Rough figures, taken from calculations and perturbed at random

[approximate HSE06] diamond cubic Si [Fd-3m], nearest-neighbour configuration of N substituting for Si and N at an interstitial site: binding energy (positive if they attract) (Fermi level at the conduction band's bottom) = 1.56 eV
[approximate HSE06] wurtzite GaN, P on N's site next to interstitial Li: binding energy (Fermi level at the valence band's top) = -0.26 eV
[approximate HSE06] polar orthorhombic HfO2, N in place of one O atom next to Ti in place of one Hf atom: binding energy (attraction positive) for N_O(+3) + Ti_Hf(0) → N_O–Ti_Hf(+3) = 1.37 eV
[approximate HSE06] monoclinic ZrO2, F at an O site beside C on the O site (remark: C_O–F_O(+7) may not be converged; C_O(+6) may not be converged): pair binding energy at total charge +7 = -0.49 eV